Output of a DFT surrogate for known or invented materials (not first-principles results).

At the ML-r²SCAN+rVV10 level, La(111) on NaTaO3(120) (remark: this method failed a lab check) shows an interfacial cleavage energy of 1.66 J m⁻². At the ML-r²SCAN+rVV10 level, CuPd(110) on Li2CO3(001) (remark: this method failed a lab check) shows an interfacial cleavage energy of 0.50 J m⁻².